- barium gallium antimonide (Ba5Ga5Sb) [P-6m2, hexagonal]: ML-DFT (r2SCAN) G-modulus 21.5 GPa
- molybdenum nickel indium silicide (MoNi3In6Si2) [P4/mmm, tetragonal], (201) surface plane: ML-DFT (r2SCAN) work function φ 4.32 eV
- La impurity in Ru at T = 550 K: ML-DFT (r2SCAN) free energy of solute segregation to grain boundaries -1.62 eV
- amorphous Se92Ta8 oxide: ML-DFT (r2SCAN) (remark: a learned potential made the glass) form. energy -1.55 eV per atom
- lithium zirconium rhodium nitride (LiZr3Rh2N) [P4/mmm, tetragonal]: ML-DFT (r2SCAN) formation enthalpy -0.96 eV per atom
- intermetallic YHfOs4(11-20) surface [P6_3mc, hexagonal]: ML-DFT (r2SCAN) work function φ 4.20 eV
- interface between Sb3Hf and a-SiO2: ML-DFT (r2SCAN) (remark: a learned potential made the glass) unrelaxed work of separation 0.15 J/m²
- Nb5TiTa15Hf3O16 [Cmm2, orthorhombic]: ML-DFT (r2SCAN) B0 244 GPa
- strontium praseodymium cobalt phosphide (SrPrCo4P4) [P4/mmm, tetragonal]: ML-DFT (r2SCAN) Drude plasma frequency 3.90 eV
- Li2Se3 [Cmc21]: ML-hybrid DFT (HSE06) ε∞ 6.92
- In2Sn10Te15Pb3 [Cmc2_1, orthorhombic]: ML-hybrid DFT (HSE06) predicted E_gap 0.62 eV
- cerium nickel antimonide (CeNiSb) [F-43m, cubic]: ML-DFT (r2SCAN) predicted E_gap 0.19 eV
- Ti2La2CS2O(10-10) surface [P3m1, trigonal]: ML-r²SCAN+rVV10 surface energy σ 1.30 J/m²
- RbPrSe2 [R-3m]: ML-DFT (r2SCAN) G-modulus 21.8 GPa
- B3S3Br3 [P2_1/c, monoclinic], neutral boron vacancy (V_B), boron chemical potential at its upper limit: ML-r²SCAN+rVV10 defect formation energy 2.78 eV
- Cm ScAl3N4(010) [wurtzite (11-20)] on C2/c Rh2Ge2O7(11-1): ML-r²SCAN+rVV10 (remark: this method failed a lab check) interfacial work of separation 2.36 J/m²